| Formula | Method | Remark | Unrelaxed work of separation [J/m²] |
|---|---|---|---|
| crystalline Zr3Mo on amorphous HfSiO4 | ML-r2SCAN | a learned potential made the glass | 2.96 |
| crystalline HfMoN2 on amorphous Al2O3 with 4.5 O/nm² between them | ML-r2SCAN | a learned potential made the glass | 4.24 |
| HfMg on top of HfO₂, with 2 O/nm² at the interface | ML-r2SCAN | a learned potential made the glass | 3.15 |
| Ta₃In on top of Al₂O₃ | ML-r2SCAN | a learned potential made the glass | 1.16 |
| Pt₃Co on top of Al₂O₃ | ML-r2SCAN | a learned potential made the glass | 1.32 |
| largely disordered Zn on top of SiO₂ | ML-r2SCAN | a learned potential made the glass | 0.18 |
| Sr₃Ir on top of HfSiO₄ | ML-r2SCAN | a learned potential made the glass | 2.27 |
| crystalline TiSrC₂ on top of ZrO₂ | ML-r2SCAN | a learned potential made the glass | 3.22 |